Estimated by a model fitted to DFT

ML-predicted r²SCAN+rVV10 predicts that Cmcm TaB(010) on top of Cc Ga2Se3(010) (remark: this method failed a lab check: work of separation) has a work of separation per unit area of 2.76 J/m^2. ML-predicted r²SCAN+rVV10 gives Pm-3m SrHg(111) on top of Pnma LaRhO3(110) (remark: this method failed a lab check: work of separation) a work of separation per unit area of 2.66 J/m^2. ML-predicted r²SCAN+rVV10 gives P21/c Pt5Se4(001) on top of R-3m KLaTe2(10-14) (remark: this method failed a lab check: work of separation) a work of separation per unit area of 0.84 J/m^2. ML-predicted r²SCAN+rVV10 predicts that Fm-3m NbC(100) on top of Cmcm YSi(001) has a work of separation per unit area of 1.48 J/m^2. ML-predicted r²SCAN+rVV10 gives P4/mmm CoPt(001) on R-3m RbDyO2(10-11) (remark: this method failed a lab check: work of separation) a work of separation per unit area of 0.6 J/m^2. ML-predicted r²SCAN+rVV10 gives Bi(0001) deposited on Ti-terminated Ti2GaC(0001) (remark: this method has passed no lab check, and failed one on pairs that react) an interface separation energy of 2.2 J/m^2. ML-predicted r²SCAN+rVV10 gives P21/m TaSe3(001) on top of Fm-3m LaTe(100) a work of separation per unit area of 1.5 J/m^2. ML-predicted r²SCAN+rVV10 gives Pm-3m RbAu(110) on Pm-3m CsPbCl3(100) a work of separation per unit area of 0.59 J/m^2. ML-predicted r²SCAN+rVV10 predicts that Fm-3m Co(110) on top of Pnma HfSi(210) has a work of separation per unit area of 4 J/m^2. ML-predicted r²SCAN+rVV10 gives F-43m TiPtSn(110) on P6222 CrSi2(10-10) a work of separation per unit area of 3.6 J/m^2. ML-predicted r²SCAN+rVV10 predicts that I4/mcm Ta2B(001) on top of Fm-3m K2O(111) (remark: this method failed a lab check: work of separation) has a work of separation per unit area of 0.7 J/m^2. ML-predicted r²SCAN+rVV10 gives Pm-3m ThRh3(100) on top of Im-3m Fe(100) a work of separation per unit area of 5.52 J/m^2.